Machine-learning estimates, not calculations

We ran ML-r²SCAN+rVV10 on the Ti₂AlN(0001) [P6₃/mmc]/YB₂(101̄1) [P6/mmm] interface and found that its work of separation is 3.45 J/m². When I41/amd NbBO4(110) on I-42d MgGeAs2(110) is calculated with ML-r²SCAN+rVV10, the work of separation is 0.82 J/m². We ran ML-r²SCAN+rVV10 on the YH₂(111) [Fm3̄m]/SrSi₆N₈(110) [Imm2] interface (remark: this method failed a lab check: work of separation) and found that its work of separation is 2.22 J/m². When Im-3m Na(110) on Cmcm FeAl6(111) is calculated with ML-r²SCAN+rVV10, the work of separation is 1.04 J/m². When P2/c ScTaO4(010) on Pnma BaI2(101) is calculated with ML-r²SCAN+rVV10, the work of separation is 0.64 J/m². When Pca21 CoAsS(010) on Fm-3m Rb2Se(110) is calculated with ML-r²SCAN+rVV10, the work of separation is 0.45 J/m². When Pm-3m ScPt(110) on F-43m InP(110) is calculated with ML-r²SCAN+rVV10 (remark: this method failed a lab check: work of separation), the work of separation is 1.95 J/m². When the CoSn₂(101) [I4/mcm]/LiCl(100) [Fm3̄m] interface is calculated with ML-r²SCAN+rVV10 (remark: this method failed a lab check: work of separation), the work of separation is 0.22 J/m².